Properties predicted by machine learning for known or invented materials:

Q: What does ML-r²SCAN give for Rb2KHgF6 [I4/m]?
A: The lowest plasmon excitation energy is 0.7 eV.